Compound & Space group & System & Method & Remark & Result \\
\hline
Sn4Pd3NiLa2 & No. 115 & - & ML-r²SCAN & - & E_coh with spin-orbit coupling 4.47 eV per atom \\
KB(SeO4)2 & P-3 & - & ML-r²SCAN + spin-orbit coupling & - & r²SCAN bandgap including SOC 4.63 eV \\
Co2TiTa2ScCa2N10 & No. 31 & - & ML-r²SCAN & - & maximum local moment m_max 1.25 μB \\
ScSeF & No. 194 & - & ML-r²SCAN & - & elastic tensor component C33 128 GPa \\
CrMgAg2F7 & No. 221 & - & ML-r²SCAN+U & - & logarithmic volume derivative of the magnetic moment 0.03 \\
Rh3Pd3Cu2Co3F & No. 156 & - & ML-r²SCAN & - & elastic tensor component C33 278 GPa \\
Al3AuSc2 & No. 194 & - & ML-r²SCAN & - & interband ε2 at 1.5 eV 22.7 \\
TeSe & No. 1 & F_Se center, at the allowed chemical potentials that minimize its formation energy & ML-r²SCAN+rVV10 with HSE06 band edges & further charges may be stable & E_f(q = +1, EF = E_VBM) 0.74 eV \\
In3AuSr3 & No. 12 & - & ML-r²SCAN & - & interband ε2 at 3 eV 6.97 \\
TiRe3O8 & No. 186 & 300 K & ML-r²SCAN+U & - & lattice thermal conductivity κL for 100 nm grains 7.2 W/m-K \\
Hg21Ga2Tl14GeTe30 & No. 15 & - & ML-r²SCAN+rVV10 & - & ratio of bulk modulus to shear modulus 2.24 \\
Sn5Ge5Se8S12 & No. 82 & 300 K & ML-r²SCAN+rVV10 & - & anharmonic phonon linewidth as a percentage of phonon frequency (weighted by heat capacity) 1.78 \\
PbCd2I6 & No. 189 & - & ML-r²SCAN shifted to the HSE06 gap + spin-orbit coupling & - & predicted absorption onset energy minus bandgap 0.209 eV \\
Ir2MnV & Fm-3m & - & ML-r²SCAN & - & energy of the lowest plasmon mode 14.3 eV \\
Ca5Se4S & No. 71 & 300 K & ML-r²SCAN+rVV10 & - & lattice thermal conductivity κL for 100 nm grains 6.3 W/m-K \\
Sc3Rh4Ta & Fm-3m & - & ML-r²SCAN & - & maximum phonon wavenumber 265 1/cm \\